Estimated by a model fitted to DFT

With estimated r2SCAN+rVV10, we obtain for Na3Sb (10-10) (P6_3/mmc) with a V5Si3 (101) (I4/mcm) overlayer (remark: this method failed a lab check: work of separation) a work of interfacial separation of 1.17 J/m².
Calculations on W2C (010) (Pbcn) with a TiH2 (112) (I4/mmm) overlayer with estimated r2SCAN+rVV10 yield a work of interfacial separation of 3.43 J/m².
With estimated r2SCAN+rVV10, we obtain for Sc5Si3 (0001) (P6_3/mcm) with an YSe (100) (Fm-3m) overlayer a work of interfacial separation of 1.51 J/m².
With estimated r2SCAN+rVV10, we obtain for K2Te (111) (Fm-3m) with a CoAl (110) (Pm-3m) overlayer (remark: this method failed a lab check: work of separation) a work of interfacial separation of 0.35 J/m².
Calculations on CuMnAs (001) (P4/nmm) with a NiS (11-20) (R3m) overlayer with estimated r2SCAN+rVV10 yield a work of interfacial separation of 2.21 J/m².
Calculations on Cr (110) deposited on Si-terminated caesium chloride-type RuSi (111) with estimated r2SCAN+rVV10 (remark: this method has passed no lab check, and failed one on pairs that react) yield a work of separation (WoS) of 3.78 J/m².
Calculations on MgRh2O4 (100) (Fd-3m) with a Sr2In2O5 (100) (Ima2) overlayer with estimated r2SCAN+rVV10 yield a work of interfacial separation of 3.17 J/m².
With estimated r2SCAN+rVV10, we obtain for Ba2ZnAs2 (010) (Ibam) with an Al (110) (Fm-3m) overlayer (remark: this method failed a lab check: work of separation) a work of interfacial separation of 0.85 J/m².
Calculations on Nb2GaC (0001) (P6_3/mmc) with a HoMg (110) (Pm-3m) overlayer with estimated r2SCAN+rVV10 yield a work of interfacial separation of 3.2 J/m².
Calculations on AlGaN2 (100) (Pmc2_1) [wurtzite (11-20)] with a LuS (100) (Fm-3m) overlayer with estimated r2SCAN+rVV10 (remark: this method failed a lab check: work of separation) yield a work of interfacial separation of 2.34 J/m².
Calculations on Y3Ge5 (010) (Fdd2) with a Nb3B2 (110) (P4/mbm) overlayer with estimated r2SCAN+rVV10 yield a work of interfacial separation of 2.84 J/m².
With estimated r2SCAN+rVV10, we obtain for Imma BaAg2(011) on P-3m1 Sc2C(10-10) a work of interfacial separation of 1.48 J/m².